Estimates, from a fitted model

Columns: ML-estimated lattice thermal conductivity [W/(m K)]; ML-estimated atomic volume [Å³]
Cd2S2Yb | 2.30 23.2
Ba5Al2As6 | 0.99 31.2
BeCuP | 6.1 12.29
CaRhP | 4.39 18.36
SiBiTl3 | 0.81 28.6
CeMg4Sb12 (Im-3) | 1.24 27.7
Bi1.8Sb0.2Te2S | 0.91 31.1
RbCuSe6 | 0.78 27.8
tetragonal Cd0.09InAg0.91Se2 (No. 122) | 0.423 27.2
Cu0.01Y1.6Bi0.4S3 | 1.41 23.1
Nb3VS10 | 2.94 22.2
YRu2 | 6.6 17.71
La2Na2Se7 | 1.06 27.0
TiCoAs | 15.3 13.64
TbZn2Sb2 | 2.80 24.7
DyNi0.86Co0.14Ga | 3.50 18.04
Ba0.92Pr0.8Fe3.2Sb12.04 | 1.28 24.1
Ba3GdGaS6 | 0.84 26.1
Ba2Ga2Sb3 | 0.92 32.6
Ba2YbSb2 | 1.13 38.2
cubic HoAuFe (No. 216) | 4.22 18.80
Li6Bi0.9Sb0.1Zn | 1.53 18.13
ZnTi(PtAs)2 | 3.54 16.80
HoW6Se8 | 2.60 20.4